Estimated by a model fitted to DFT

| compound | symmetry | system | method | migration barrier [eV] |
|---|---|---|---|---|
| bixbyite Y<sub>2</sub>O<sub>3</sub> | - | S interstitial migration, q = 0 | ML-estimated HSE06 | 1.36 |
| bixbyite Sc<sub>2</sub>O<sub>3</sub> | - | vanadium interstitial migration, q = +3 | ML-estimated r2SCAN | 2.03 |
| GaSb | F-43m | B migration by the interstitial mechanism, zinc-blende, charge -1 | surrogate r2SCAN | 0.64 |
| anatase TiO<sub>2</sub> | - | P interstitial migration, q = -1 | ML-r2SCAN | 1.42 |
| zircon-type HfSiO<sub>4</sub> | - | C interstitial migration, q = +2 | ML-r2SCAN | 1.67 |
| rhombohedral YOF | - | Ti interstitial migration, q = +2 | surrogate HSE06 | 1.78 |
| 3C-SiC | - | diffusion of C-site Bi via C vacancies, q = -1 | ML-predicted r2SCAN | 5.26 |
| θ-Al<sub>2</sub>O<sub>3</sub> | - | C interstitial migration, q = +4 | estimated r2SCAN | 1.72 |
| monoclinic HfO<sub>2</sub> | - | Ti interstitial migration, q = 0 | ML-estimated r2SCAN | 2.69 |
| α-quartz GeO<sub>2</sub> | - | N interstitial migration, q = +1 | ML-r2SCAN | 1.37 |
| CaF2 | Fm-3m | Hf migration by the vacancy mechanism, fluorite-type, on Ca's site, paired with a vacancy of Ca, charge -2 | ML-HSE06 | 2.48 |
| Ga2O3 | C2/m | Se migration by the vacancy mechanism, β-phase, on O's site, paired with a vacancy of O, charge 0 | ML-r2SCAN | 3.66 |
| orthorhombic YF<sub>3</sub> | - | Ga interstitial migration, q = +3 | estimated HSE06 | 1.63 |
| tetragonal ZrO<sub>2</sub> | - | diffusion of Zr-site Nb via Zr vacancies, q = -3 | ML-predicted HSE06 | 3.46 |
| ordered zinc blende SiGe | - | Ni interstitial migration, q = 0 | ML-predicted r2SCAN | 0.5 |
| zinc blende InP | - | N interstitial migration, q = -1 | surrogate r2SCAN | 1.56 |
| zinc blende ZnTe | - | diffusion of Te-site C via Te vacancies, q = -2 | estimated HSE06 | 2.23 |
| wurtzite BeO | - | Ge interstitial migration, q = +2 | ML-r2SCAN | 1.34 |
| rhombohedral LaAlO<sub>3</sub> | - | Ni interstitial migration, q = 0 | ML-predicted r2SCAN | 1.27 |
| zinc blende ZnSe | - | diffusion of Zn-site In via Zn vacancies, q = -1 | surrogate HSE06 | 1.57 |
| zinc blende ZnS | - | Zr interstitial migration, q = +4 | surrogate r2SCAN | 1.93 |
| zinc blende BAs | - | Pd interstitial migration, q = +1 | ML-r2SCAN | 0.96 |
| β-Si<sub>3</sub>N<sub>4</sub> | - | Re interstitial migration, q = +2 | ML-estimated r2SCAN | 0.9 |
| orthorhombic Si<sub>2</sub>N<sub>2</sub>O | - | Sn interstitial migration, q = 0 | ML-estimated r2SCAN | 0.85 |
| hexagonal La<sub>2</sub>O<sub>3</sub> | - | diffusion of La-site Li via La vacancies, q = -5 | ML-predicted r2SCAN | 1.16 |
| TaC | Fm-3m | Lu migration by the vacancy mechanism, rock-salt, on Ta's site, paired with a vacancy of Ta | ML-r2SCAN | 5.08 |
| AlN | P63mc | Lu migration by the vacancy mechanism, wurtzite, on Al's site, paired with a vacancy of Al, charge -3 | ML-estimated HSE06 | 2.88 |
| Si | Fd-3m | Mn migration by the vacancy mechanism, diamond-cubic, on Si's site, paired with a vacancy of Si, charge +1 | ML-estimated r2SCAN | 1.52 |
| garnet Y<sub>3</sub>Al<sub>5</sub>O<sub>12</sub> | - | C interstitial migration, q = -2 | estimated HSE06 | 1.38 |
| wurtzite ZnO | - | Si interstitial migration, q = 0 | ML-predicted r2SCAN | 0.95 |
| ordered zinc blende InGaAs<sub>2</sub> | - | diffusion of As-site Se via As vacancies, q = -2 | ML-HSE06 | 2.75 |
| fcc Au | - | diffusion of Au-site Lu via Au vacancies | ML-estimated r2SCAN | 1.57 |